Estimated by a model fitted to DFT

Within surrogate DFT-HSE06, a Ca substitutional on Al adjacent to a Cl substitutional on O in θ-Al2O3 is found to have a binding energy of the complex (positive = bound) for (Ca_Al-Cl_O)^+ from Ca_Al^0 + Cl_O^+ of 0.65 eV.
Within ML-DFT-HSE06, a Ta substitutional on Zr adjacent to an interstitial Cr atom in HfO4Zr [No. 7] (an ordered alloy) is found to have a binding energy of the complex (positive = bound) for neutral pair from neutral constituents of 0.6 eV.
An interstitial H atom adjacent to an interstitial N atom in SeZn was studied in ML-DFT-HSE06 (remark: shallow levels aren't counted), where its (+/0) charge transition level above the VBM equals 0.08 eV.
Within ML-DFT-HSE06, a Fe substitutional on W adjacent to a N substitutional on S in 2H-S2W [No. 194] (remark: shallow levels aren't counted) is found to have a (−/3−) charge transition level below the CBM of 0.02 eV.
Within ML-estimated DFT-HSE06, Be on Al's site next to N on As's site in zinc-blende AlAs [F-43m] is found to have a binding energy of the complex (positive = bound) for (Be_Al-N_As)^- from Be_Al^- + N_As^0 of 0.05 eV.
A Ba substitutional on Zr adjacent to a Re substitutional on Zr in monoclinic O2Zr [No. 14] was studied in ML-estimated DFT-HSE06, where its binding energy of the complex (positive = bound) for Fermi level at the host's own trapped hole's level equals -0.55 eV.
Within ML-DFT-r2SCAN, Zr migration by the interstitial mechanism in C [Fd-3m] (diamond-cubic, charge +2) is found to have a migration barrier of 2.51 eV.
Within estimated DFT-HSE06, a Sr substitutional on Hf adjacent to an interstitial Mn atom in monoclinic HfO2 [No. 14] is found to have a binding energy of the complex (positive = bound) for (Sr_Hf-Mn_i)^3- from Sr_Hf^2- + Mn_i^- of -0.11 eV.
An Au substitutional on C adjacent to a Ga substitutional on Si in 4H-CSi was studied in estimated DFT-HSE06 (remark: shallow levels aren't counted), where its (−/2−) charge transition level above the VBM equals 2.18 eV.
Within estimated DFT-HSE06, La interstitial migration in GaP (3+ charge state) is found to have a migration barrier of 1.55 eV.
Within estimated DFT-HSE06, Bi on a lattice site adjacent to an interstitial vanadium atom in Si is found to have a binding energy of the complex (positive = bound) for neutral pair from neutral constituents of 0.55 eV.
Within ML-estimated DFT-r2SCAN, Pd interstitial migration in hexagonal BN (1+ charge state) is found to have a migration barrier of 0.21 eV.